Surrogate-model predictions for materials that may not exist.

We ran ML-DFT-r2SCAN on MoPd6Zn (space group P4/mmm) and found that its lead of parallel spins over the best other order is -5 meV per magnetic atom.
When SnZr₂Rh₃ (space group P4/mmm, No. 123) is calculated with ML-DFT-r2SCAN, the mean interband ε2 from 800 to 2500 nm is 32.0.
We ran ML-DFT-r2SCAN on La₄LuAg₇Pt₄ (space group C2/m, No. 12) and found that its elastic constant (C12) is 71 GPa.
We ran ML-DFT-r2SCAN on CeRuGa₁₁ (space group C2/m, No. 12) and found that its Debye temperature is 297 K.
When C15H14N2 (space group Fdd2) is calculated with ML-DFT-r2SCAN, the gap slope with pressure is -102 meV/GPa.
When Pd₄NiZn (space group P6₂22, No. 180) is calculated with ML-DFT-r2SCAN, the colour CIELAB (L*) is 83.4.
When In₃SbS₃ (space group Pmn2₁, No. 31) (at 300 K) is calculated with ML-r2SCAN+rVV10, the median lifetime (heat carriers) is 16.9 ps.
When Ba₅HfSi₂Ge₃ (space group F222, No. 22) is calculated with ML-DFT-r2SCAN, the elastic constant (C33) is 64 GPa.
We ran ML-DFT-r2SCAN on the (110) NiGeTeO₆ surface (space group P4₂nm, No. 102) and found that its predicted gap at face is 0.56 eV.
When Cs₂Te (space group P31m, No. 157) is calculated with ML-r2SCAN+rVV10, the electron mass (along c) is 0.32 m_e.
We ran ML-DFT-r2SCAN on IrAsTe (space group Pbca, No. 61) and found that its universal anisotropy index is 0.263.
When Bi₃MnFe₃ThO₁₂ (space group Pm, No. 6) is calculated with ML-DFT-r2SCAN, the hole density of states mass is 5.4 m_e.